Every entry in this file is a machine-learned estimate of what the listed functional would return, not a calculated or measured result. Some random noise has been added.

The surrogate r2SCAN number for the interface segregation energy (lowest-energy interface site minus semiconductor bulk site) of the C interstitial at the interface between V$_{3}$Ge and SiGe(001) (remark: an idealized interface) is -3.25 eV.
Q: What is the surrogate r2SCAN segregation energy per atom (most stable interface position minus a position inside the semiconductor) for S at an interstitial site at the Si(001) face beneath a layer of a-Sc$_{0.8}$Y$_{0.2}$O$_{1.5}$ (remark: an idealized interface; a learned potential made the glass)? A: -2.1 eV.
The entry for Al at a site normally held by Ge at the interface between Ir$_{2}$Si and Ge(001) (remark: an idealized interface) records the surrogate r2SCAN segregation energy (dopant energy at the best interface site minus that inside the semiconductor) as about -0.61 eV.
Result for the FeGe/Ge(001) interface with one Si atom in place of a host Ge atom (remark: an idealized interface), surrogate r2SCAN level, segregation energy (dopant energy at the best interface site minus that inside the semiconductor): -0.5 eV.
The surrogate r2SCAN number for the best-site segregation energy (interface minus semiconductor interior) of Mg on a host lattice site at the ZrVSi/Ge(110) interface (remark: an idealized interface) is -2.2 eV.
The best-site segregation energy (interface minus semiconductor interior) obtained with surrogate r2SCAN for the Ni interstitial placed at the Y$_{5}$Ge$_{3}$-on-Si(111) interface (remark: an idealized interface) is -1.59 eV.
With the surrogate r2SCAN functional, the dopant segregation energy (best interface site relative to the semiconductor interior, negative if the interface is preferred) for substitutional Ge placed at the Ti$_{2}$N-on-Si(001) interface (remark: an idealized interface) works out to -0.1 eV.
For an interface between YZn$_{3}$ and Si(110) containing a single vanadium interstitial (remark: an idealized interface), the segregation energy per dopant atom at the surrogate r2SCAN level of theory is about -1.38 eV.
Our surrogate r2SCAN estimate of the segregation energy (best interface site versus semiconductor bulk, negative values favour pile-up) for one vanadium atom in an interstitial position where TaN meets Ge(111) (remark: an idealized interface) is -4.23 eV.
Checked the surrogate r2SCAN segregation energy (minimum dopant energy over interface sites minus its energy within the semiconductor) for Bi substituting for Si placed at the PdH-on-Si(111) interface (remark: an idealized interface) and got -1.2 eV.
Here the segregation energy per dopant atom for Cu at an interstitial site at the RuB$_{2}$ (relaxed from COD 1510818)/Ge(001) interface (remark: an idealized interface) is given by surrogate r2SCAN as -1.7 eV.
Applied to one O atom in an interstitial position at an interface site in the YB$_{2}$ (relaxed from COD 1510853)/Si(111) stack (remark: an idealized interface), surrogate r2SCAN gives the segregation energy (negative when the best interface site is more stable than a site inside the semiconductor) as -2.1 eV.
The value we adopt for the surrogate r2SCAN segregation energy (best interface site versus semiconductor bulk, negative values favour pile-up) of a single Sc interstitial at the interface between ScPt and Si(111) (remark: an idealized interface) is -2.52 eV.
We report the surrogate r2SCAN segregation energy (negative when the best interface site is more stable than a site inside the semiconductor) for interstitial Zr in the interfacial region of Ni$_{3}$Ge/Si(110) (remark: an idealized interface) as -3.17 eV.
The segregation energy that surrogate r2SCAN assigns to the Pd interstitial at the interface that Si(110) forms with TaB$_{2}$ (AlB2 type) (remark: an idealized interface) is about -2.2 eV.
Going by surrogate r2SCAN, the best-site segregation energy for the HfRh$_{3}$/Si(110) heterointerface hosting In on a host lattice site (remark: an idealized interface) should be -2.0 eV.
In the case of the NbGe$_{2}$ (CrSi2 type)/Si(110) heterointerface hosting a single Ge atom replacing Si (remark: an idealized interface), the best-site segregation energy from surrogate r2SCAN is -0.2 eV.
As for the TaGe$_{2}$/Si(110) interface with one vanadium atom in an interstitial position (remark: an idealized interface), the bulk-to-interface segregation energy with surrogate r2SCAN comes out at -2.8 eV.
